Estimated by a model fitted to DFT

ML-estimated DFT-HSE06 run on bixbyite Y2O3, C_O-C_O complex finished: E_bind for neutral defects (positive means attraction) = 4.45 eV
surrogate DFT-HSE06 run on zinc-blende GaP, Te_P-Te_P complex finished: E_bind for neutral defects (positive means attraction) = -0.41 eV
ML-DFT-HSE06 run on m-HfO2, Mo_Hf-O_Hf complex finished: E_bind for EF = Ev + Eg/2 (positive means attraction) = 0.65 eV
ML-predicted DFT-HSE06 run on cuprite (Cu2O), Cr_i-F_i complex finished: E_bind for Cr_i[2+] + F_i[−] → (Cr_i–F_i)[+] (positive means attraction) = 1.48 eV